ML-r²SCAN predicts that orthorhombic SrCaNiN2 (Pnma) has a hole mass of 2.95 m_e.

ML-r2SCAN+rVV10, without spin-orbit coupling, averaged at 300 K, over all directions gives Al5As3S3 (Pmm2) a mean hole mass of 0.79 mₑ.

ML-r²SCAN predicts that trigonal Rb3Eu(AsO4)2 (P-3m1) has a hole mass of 8.7 m_e.

ML-r2SCAN+rVV10 gives triclinic C22H14O (P-1) a hole mass of 7.3 m_e.

ML-r2SCAN+U gives monoclinic CaMn2(PO4)2 (C2/c) a hole mass of 12.4 m_e.

ML-r2SCAN+U gives tetragonal Cs5K2Fe4F18 (P4mm) a hole mass of 32.1 m_e.

ML-r²SCAN predicts that orthorhombic YSiHBrF3 (Cmcm) has a hole mass of 1.01 m_e.

ML-r2SCAN+U predicts that monoclinic Dy2NiPtO6 (P21/c) has a hole mass of 2.23 m_e.

ML-r²SCAN gives monoclinic Na24Ce2HfS18 (C2) a hole mass of 9.6 m_e.

ML-r2SCAN+rVV10 gives Ti6H9N15O4 (P-1) a hole mass of 4.6 m_e.

ML-r2SCAN+U predicts that AuGaSiO5 (P21/m) has a hole mass of 3.04 m_e.

ML-r²SCAN predicts that monoclinic LaBiW2O9 (C2/c) has a hole mass of 3.8 m_e.

ML-r2SCAN+rVV10 predicts that tetragonal Tl2SeGeTe4 (I-42m) has a hole mass of 0.49 m_e.

ML-r²SCAN gives Cs3K4Ga4TeAu (P-1) a hole mass of 2.90 m_e.

ML-r2SCAN+rVV10 predicts that tetragonal BeTiN2 (P-4m2) has a hole mass of 0.89 m_e.

ML-r2SCAN+rVV10 gives monoclinic Ba2GeSe3 (C2/c) a hole mass of 2.13 m_e.

ML-r2SCAN+rVV10 gives Cs3Bi2Cl9 (P-3m1) a hole mass of 1.17 m_e.

ML-r2SCAN+U predicts that orthorhombic RbCoCuF6 (Imma) has a hole mass of 5.8 m_e.

ML-r2SCAN+U gives monoclinic SrNiRu2O8 (C2/m) a hole mass of 6.5 m_e.

ML-r²SCAN gives NaCa4Mg2ScS8 (C2/m) a hole mass of 1.05 m_e.

ML-r2SCAN+rVV10 gives rhombohedral CuSe3I (R-3m) a hole mass of 1.84 m_e.

ML-r²SCAN predicts that MnPtTeO6 (P312) has a hole mass of 5.5 m_e.

ML-r²SCAN predicts that triclinic C14H17N3S (P-1) has a hole mass of 9.7 m_e.

ML-r²SCAN gives KMg2ScS4 (P-3m1) a hole mass of 1.05 m_e.

ML-r²SCAN predicts that monoclinic TlBS3 (Cc) has a hole mass of 1.55 m_e.

ML-r2SCAN+rVV10 gives Ca3InSb3 (Pnma) a hole mass of 0.35 m_e.

ML-r²SCAN gives hexagonal LiCdScO3 (P-6) a hole mass of 2.13 m_e.

ML-r2SCAN+rVV10 gives Zn6H6OsKO4S (P21/c) a hole mass of 7.0 m_e.

ML-r2SCAN+U predicts that orthorhombic CsAgMnO2 (Cccm) has a hole mass of 4.0 m_e.

ML-r²SCAN predicts that orthorhombic Y2TeSe2 (Ibam) has a hole mass of 0.42 m_e.

ML-r2SCAN+U predicts that orthorhombic AgCoPtO4 (Imma) has a hole mass of 3.8 m_e.

ML-r2SCAN+U predicts that trigonal Sr7Mn2Pt2O15 (P-3) has a hole mass of 8.6 m_e.